Estimates, from a fitted model

# ML-estimated static dielectric constant; ML-estimated thermal conductivity [W/(m K)]; ML-estimated average volume per atom [Å³/atom]; ML-estimated incompressibility [GPa]
Mg<sub>0.4</sub>NBr<sub>0.6</sub> 5.4 2.78 20.1 21.6
PbTi0.7Sn0.3O3 408 1.54 13.12 88
SrSnGe3O9 8.7 2.59 14.20 104
Ba<sub>5</sub>Ca<sub>4</sub>Dy<sub>8</sub>O<sub>21</sub> 19.7 1.49 15.70 114
CsBC 11.5 9.7 19.44 51
Ca<sub>6</sub>CeVTe<sub>3</sub>O<sub>19</sub> 13.4 2.08 13.24 113
Mg<sub>0.62</sub>Ga<sub>2</sub>Zn<sub>0.38</sub>O<sub>4</sub> 9.6 8.3 10.31 189
Cs<sub>2</sub>ZnN<sub>2</sub>Cl<sub>2</sub>O<sub>4</sub> 4.95 0.84 22.5 16.3
Ba<sub>2</sub>LaTaO<sub>6</sub> 39.7 1.76 16.06 130
AlN<sub>0.9856</sub>O<sub>0.0144</sub> 8.8 126 10.37 212
Nd<sub>2</sub>Se<sub>4</sub>MoO<sub>14</sub> (P-1) 13.3 1.34 14.39 51
ErAsO<sub>4</sub> 9.2 9.2 12.83 144
NiF0.07O0.93 11.4 16.5 9.30 188
CoSnO<sub>3</sub> (R-3) 11.2 8.2 11.30 171
Sm2MnBeW2O12 20.9 2.06 11.90 148
Pb<sub>0.9</sub>Fe<sub>0.1</sub>O 24.4 1.51 18.71 35.2
Ni<sub>3</sub>MoO<sub>6</sub> 12.4 4.49 10.37 161
Bi<sub>7</sub>P<sub>3</sub>O<sub>18</sub> 34.3 1.52 14.17 74
EuTiNbO6 33.8 2.88 12.20 160
Sr2TaH2RhO7 14.6 1.65 11.86 110
SrSb<sub>2</sub>Bi<sub>2</sub>O<sub>9</sub> 28.9 1.58 13.67 99
BiTiTaO<sub>6</sub> 106 1.62 12.86 127
Bi<sub>3</sub>SbS<sub>2</sub>O<sub>11</sub> 32.7 1.12 14.24 56
SmH<sub>3</sub> 18.3 5.3 10.32 78